Q: What does ML-r2SCAN+rVV10 give for Ce₂Sn [I4/mmm]?
A: The intensity reflection coefficient at 633 nm is 52.7 %.

Q: What does ML-r2SCAN meta-GGA give for Ba₂₁Mg₇Al₇Cu₂₄Sn₁₅ [Cmc2₁]?
A: The intensity reflection coefficient at 633 nm is 50.3 %.

Q: What does ML-r2SCAN meta-GGA give for Rh₃Zn₂In₂ [C2/m]?
A: The intensity reflection coefficient at 633 nm is 56.1 %.

Task: estimate the ML-r2SCAN meta-GGA result for Y₂Ir₄SnSi₃ [P4̄m2].
Answer: intensity reflection coefficient at 633 nm 52.1 %

Task: estimate the ML-r2SCAN meta-GGA result for Pr₄Mn₉Nb₆V₃Ni₁₄ [P6₃/mmc].
Answer: intensity reflection coefficient at 633 nm 58.4 %

Q: What does ML-r2SCAN meta-GGA give for Ni₂PtSe₄ [P1̄]?
A: The intensity reflection coefficient at 633 nm is 53.8 %.

Task: estimate the ML-r2SCAN meta-GGA result for V₄Co₅Zn [P4/mmm].
Answer: intensity reflection coefficient at 633 nm 57.6 %

Task: estimate the ML-r2SCAN meta-GGA result for P₆HfTe [C2/m].
Answer: intensity reflection coefficient at 633 nm 40.3 %

Q: What does ML-r2SCAN meta-GGA give for Li₃As₂ [R3̄m]?
A: The intensity reflection coefficient at 633 nm is 34.0 %.

Q: What does ML-r2SCAN meta-GGA give for Sc₃ONS [P3̄m1]?
A: The intensity reflection coefficient at 633 nm is 61.0 %.

Q: What does ML-r2SCAN meta-GGA give for Nb4CrGaMo6Rh [P21/m]?
A: The intensity reflection coefficient at 633 nm is 63.0 %.

Task: estimate the ML-r2SCAN+rVV10 result for Li₄Sb₃Se₈ [R3̄m].
Answer: intensity reflection coefficient at 633 nm 26.0 %

Task: estimate the ML-r2SCAN meta-GGA result for TiZn₁₅ [P6̄m2].
Answer: intensity reflection coefficient at 633 nm 71.3 %

Task: estimate the ML-r2SCAN meta-GGA result for ScTi₂NiCu₂Al₃ [Amm2].
Answer: intensity reflection coefficient at 633 nm 54.9 %

Q: What does ML-r2SCAN meta-GGA give for Ta₂Mn₂Ga₆Pd₃Pt₃ [P2₁]?
A: The intensity reflection coefficient at 633 nm is 54.5 %.

Q: What does ML-r2SCAN meta-GGA give for Ca2LaY3Zn4 [R3m]?
A: The intensity reflection coefficient at 633 nm is 54.3 %.

Q: What does ML-r2SCAN meta-GGA give for Ru4Ga3Al [Pmmm]?
A: The intensity reflection coefficient at 633 nm is 42.5 %.

Q: What does ML-r2SCAN+rVV10 give for PoPtTe [P6̄m2]?
A: The intensity reflection coefficient at 633 nm is 61.4 %.

Task: estimate the ML-r2SCAN+rVV10 result for NbIrPd2S8 [C2/m].
Answer: intensity reflection coefficient at 633 nm 41.8 %

Q: What does ML-r2SCAN meta-GGA give for Si₄CoAu [P4/mcc]?
A: The intensity reflection coefficient at 633 nm is 49.7 %.

Q: What does ML-r2SCAN meta-GGA give for Ba₃ScGe₁₆Pd₂₄ [Pnnm]?
A: The intensity reflection coefficient at 633 nm is 56.4 %.

Task: estimate the ML-r2SCAN meta-GGA result for Hf₈C₃As₂N₃ [P3̄m1].
Answer: intensity reflection coefficient at 633 nm 60.0 %

Task: estimate the ML-r2SCAN meta-GGA result for Ba3Ni4Cu4 [I-43m].
Answer: intensity reflection coefficient at 633 nm 56.5 %

Task: estimate the ML-r2SCAN+rVV10 result for Sc₆BiS₂ [P3̄m1].
Answer: intensity reflection coefficient at 633 nm 49.0 %